1. BiSb3O9 (space group P21/m): ML-r2SCAN shifted to the HSE06 gap long-wavelength birefringence 0.045
2. Ca3PtAl8O16 (space group Cm): ML-r2SCAN shifted to the HSE06 gap long-wavelength birefringence 0.040
3. Ba2(S2)F6 (space group P-1): ML-r2SCAN shifted to the HSE06 gap long-wavelength birefringence 0.42
4. zinc hexafluorostannate (space group R-3): ML-r2SCAN shifted to the HSE06 gap long-wavelength birefringence 0.0036
5. TiNdO3 (space group P63/mmc): ML-r2SCAN+U shifted to the HSE06 gap long-wavelength birefringence 0.136
6. CsCr(CO3)2 (space group R-3): ML-r2SCAN+U shifted to the HSE06 gap long-wavelength birefringence 0.177
7. Ba2Ca2Sb2S (space group I4/mmm): ML-r2SCAN+rVV10 shifted to the HSE06 gap long-wavelength birefringence 0.143
8. Tl5AuF4 (space group Cm): ML-r2SCAN shifted to the HSE06 gap long-wavelength birefringence 0.188